{"formula": "Hf4SiSbN2", "sg": "P-6m2", "xc": "ML-r2SCAN", "product of electrical resistivity ρ and carrier mean free path λ [×10⁻¹⁶ Ω m²]": 13.6}
{"formula": "Nb3Fe8Si", "sg": "P3m1", "xc": "ML-r2SCAN", "product of electrical resistivity ρ and carrier mean free path λ [×10⁻¹⁶ Ω m²]": 21.7}
{"formula": "Ca2Cu4AgGa3", "sg": "P-4m2", "xc": "ML-r2SCAN", "product of electrical resistivity ρ and carrier mean free path λ [×10⁻¹⁶ Ω m²]": 11.3}
{"formula": "Y2ScPd2", "sg": "P4/mbm", "xc": "ML-r2SCAN", "product of electrical resistivity ρ and carrier mean free path λ [×10⁻¹⁶ Ω m²]": 20.5}
{"formula": "Pd2Cu13", "sg": "P-1", "xc": "ML-r2SCAN", "product of electrical resistivity ρ and carrier mean free path λ [×10⁻¹⁶ Ω m²]": 9.6}
{"formula": "YScGe3", "sg": "P63/mmc", "xc": "ML-r2SCAN", "product of electrical resistivity ρ and carrier mean free path λ [×10⁻¹⁶ Ω m²]": 21.4}
{"formula": "Ta5Ni8", "sg": "C2/m", "xc": "ML-r2SCAN+rVV10", "product of electrical resistivity ρ and carrier mean free path λ [×10⁻¹⁶ Ω m²]": 20.9}
{"formula": "Ca2W2Si2B", "sg": "C2/m", "xc": "ML-r2SCAN", "product of electrical resistivity ρ and carrier mean free path λ [×10⁻¹⁶ Ω m²]": 25.7}